Estimated by a model fitted to DFT

Task: estimate the ML-estimated r2SCAN+rVV10 result for Fd-3m HfMo2(111) on C2/m ZnV2O6(10-1) (remark: this method failed a lab check: work of separation).
Answer: work of separation 3.7 J/m2

Q: What does ML-estimated r2SCAN+rVV10 give for P4/mmm MnIr(110) on Fm-3m Rb2PtCl6(110) (remark: this method failed a lab check: work of separation)?
A: The work of separation is 1.4 J/m2.

Task: estimate the ML-estimated r2SCAN+rVV10 result for a film of TaMoN(001) [P4/nmm] on PdTe(10$\bar{1}$1) [P6$_3$/mmc].
Answer: work of separation 1.7 J/m2

Q: What does ML-estimated r2SCAN+rVV10 give for a film of CuAl(11$\bar{2}$) [C2/m] on BaAu$_2$P$_4$(001) [Fddd] (remark: this method failed a lab check: work of separation)?
A: The work of separation is 2 J/m2.

Task: estimate the ML-estimated r2SCAN+rVV10 result for a film of ThN(100) [Fm$\bar{3}$m] on YSi$_2$(001) [I4$_1$/amd].
Answer: work of separation 2.1 J/m2

Q: What does ML-estimated r2SCAN+rVV10 give for a film of ScPd$_3$(111) [Pm$\bar{3}$m] on MoS$_2$(0001) [P6$_3$/mmc] (remark: this method failed a lab check: work of separation)?
A: The work of separation is 1.4 J/m2.

Task: estimate the ML-estimated r2SCAN+rVV10 result for a film of TiO(20$\bar{1}$) [C2/m] on NiSb$_2$(010) [Pnnm].
Answer: work of separation 1.6 J/m2

Task: estimate the ML-estimated r2SCAN+rVV10 result for Pm-3m VRh3(100) on Fm-3m InTe(111).
Answer: work of separation 2.6 J/m2

Q: What does ML-estimated r2SCAN+rVV10 give for a film of Cu$_2$CdSiTe$_4$(001) [I$\bar{4}$2m] on AlO$_2$H(100) [Pnma]?
A: The work of separation is 0.4 J/m2.

Q: What does ML-estimated r2SCAN+rVV10 give for P-31m Ta2N(10-10) on R3m KBrO3(11-20) (remark: this method failed a lab check: work of separation)?
A: The work of separation is 5 J/m2.

Task: estimate the ML-estimated r2SCAN+rVV10 result for a film of Nb$_3$Se$_4$(11$\bar{2}$0) [P6$_3$/m] on TaRu(110) [P4/mmm].
Answer: work of separation 2 J/m2

Task: estimate the ML-estimated r2SCAN+rVV10 result for a film of W(110) [Im$\bar{3}$m] on Hf$_2$Si(101) [I4/mcm].
Answer: work of separation 4.3 J/m2

Q: What does ML-estimated r2SCAN+rVV10 give for a film of SrN$_2$O$_6$(110) [Pa$\bar{3}$] on CuI(110) [F$\bar{4}$3m]?
A: The work of separation is 0.3 J/m2.

Task: estimate the ML-estimated r2SCAN+rVV10 result for Tl(0001) on YF$_3$(111) (remark: this method failed a lab check: a work of adhesion's change between two substrates).
Answer: work of separation 0.4 J/m2

Task: estimate the ML-estimated r2SCAN+rVV10 result for P-3m1 Co2AlSi2(0001) on C2/m In2Si2O7(010) (remark: this method failed a lab check: work of separation).
Answer: work of separation 1.9 J/m2

Task: estimate the ML-estimated r2SCAN+rVV10 result for a film of Rh(111) [Fm$\bar{3}$m] on CaF$_2$(111) [Fm$\bar{3}$m] (remark: this method failed a lab check: work of separation).
Answer: work of separation 0.5 J/m2